Surrogate-model predictions for known or invented materials:

Calculations on KNb0.5Sb0.5O3/NaSbO3 on SrTiO3(001) with an ML model of a dielectric-dependent hybrid + SOC (remark: this method failed a lab check) yield a conduction-band edge of NaSbO₃ above that of KNb₀.₅Sb₀.₅O₃ of -1.9 eV.
With an ML model of a dielectric-dependent hybrid + SOC, we obtain for the β-AlGaO₃–β-Al₀.₇₅In₀.₂₅GaO₃ heterointerface, strained to β-Al₀.₇₅Ga₁.₂₅O₃ (2̄01) (remark: this method failed a lab check) a conduction-band edge of β-Al₀.₇₅In₀.₂₅GaO₃ above that of β-AlGaO₃ of -0.4 eV.
Calculations on the SrZr₀.₇₅Sn₀.₂₅O₃–SrSnO₃ heterointerface, strained to PbHfO₃ (001) with an ML model of a dielectric-dependent hybrid + SOC (remark: this method failed a lab check) yield a conduction-band edge of SrSnO₃ above that of SrZr₀.₇₅Sn₀.₂₅O₃ of -2.3 eV.
With an ML model of a dielectric-dependent hybrid + SOC, we obtain for the β-Ga₂O₃–β-(Al₀.₇₅Ga₀.₂₅)₂O₃ heterointerface, strained to β-Al₁.₂₅In₀.₅Ga₀.₂₅O₃ (001) (remark: this method failed a lab check) a conduction-band edge of β-Al₁.₅Ga₀.₅O₃ above that of β-Ga₂O₃ of 1.3 eV.
With an ML model of a dielectric-dependent hybrid + SOC, we obtain for the LaGaO₃–Sr₀.₅Pb₀.₅SnO₃ heterointerface, strained to KTaO₃ (001) (remark: this method failed a lab check) a conduction-band edge of Sr₀.₅Pb₀.₅SnO₃ above that of LaGaO₃ of -1.6 eV.
Calculations on the CaHfO₃–SrHfO₃ heterointerface, strained to KNbO₃ (001) with an ML model of a dielectric-dependent hybrid + SOC (remark: this method failed a lab check) yield a conduction-band edge of SrHfO₃ above that of CaHfO₃ of -0.4 eV.
Calculations on β-Al1.5In0.25Ga0.25O3/β-Al0.25In0.25Ga1.5O3 on β-Al0.5In0.25Ga1.25O3(001) with an ML model of a dielectric-dependent hybrid + SOC (remark: this method failed a lab check) yield a conduction-band edge of β-Al₀.₂₅In₀.₂₅Ga₁.₅O₃ above that of β-Al₁.₅In₀.₂₅Ga₀.₂₅O₃ of -0.8 eV.
With an ML model of a dielectric-dependent hybrid + SOC, we obtain for Sr0.5Pb0.5Hf0.25Ti0.75O3/CaHfO3 on LaInO3(001) (remark: this method failed a lab check) a conduction-band edge of CaHfO₃ above that of Sr₀.₅Pb₀.₅Hf₀.₂₅Ti₀.₇₅O₃ of 2.6 eV.